crystal  method  remark  energy of formation (E_form) [eV/atom]
amorphous As26S26Ge13Te22Se13  ML-r²SCAN+D3  a learned potential made the glass  -0.05